Estimates, from a fitted model

Columns: ML-estimated highest phonon frequency [cm^-1]; ML-estimated thermal conductivity κ [W/(cm K)]; ML-estimated volume per atom [Å³/atom]; ML-estimated bulk modulus [gigapascals]; ML-estimated Debye characteristic temperature [kelvin]
EuSO₃ (Pnma, #62), 876 0.0350 13.39 83 360
MgSi₂ (R3̄m, #166), 412 0.163 20.1 63 471
Hf₃TaN₄, 571 0.316 11.25 290 446
KCo₂Sb₂ (I4/mmm, #139), 268 0.108 22.6 40.2 206
Li₀.₆Ag₁.₄Te, 257 0.00354 23.1 43.1 151
CIP, 1563 0.0438 31.2 9.4 128
Zr₀.₉Hf₀.₁O₂, 751 0.0456 11.45 180 556
KRbCaNiAs₂, 329 0.0125 28.4 27.5 197
Hf₀.₇Zr₀.₃SiO₄, 1029 0.095 10.91 239 633
Y₃TlSi, 278 0.0169 26.0 71 302
CuSb2Se4, 222 0.0084 25.4 32.3 172
Zn₃HgBr₇, 261 0.0067 30.1 15.1 129
ZnS0.4Te0.6, 310 0.0429 24.4 65 257
K₃In₃Te₁₀, 194 0.0053 36.2 16.9 141
Li2Pr4FeH6Cl4O3, 1299 0.0169 14.63 54 313
NaSr₅YP₃F₅, 395 0.0139 20.6 56 342
Hf₃Br₈, 248 0.0191 29.2 20.5 147
B1.94La0.06O3, 1620 0.074 10.01 56 600
CaScSi4N7 (P63mc), 1032 0.071 10.80 194 818
LaSrO₃, 595 0.0244 16.67 97 361
YbRh2Ge2, 289 0.220 17.16 138 273
ZnCoAsO, 494 0.088 13.80 109 337
TmCoSn (P63/mmc), 234 0.0238 19.61 101 283
LiSe12, 353 0.0083 26.7 17.7 166